Estimates for ideal, clean interfaces

ML-estimated r²SCAN+rVV10 predicts that TiAl(110) on top of Pt2Si(112) has an interface separation energy of 3.53 J m⁻².

ML-estimated r²SCAN+rVV10 gives Co2Al9(101) on top of 4H SiC(0001)A (remark: this method failed a lab check: work of separation) an interface separation energy of 4.56 J m⁻².

ML-estimated r²SCAN+rVV10 gives PdTe(10-10) on top of CrO2(110) an interface separation energy of 0.79 J m⁻².

ML-estimated r²SCAN+rVV10 predicts that β-W(100) on top of Sr2Ru3O10(10-1) has an interface separation energy of 4.83 J m⁻².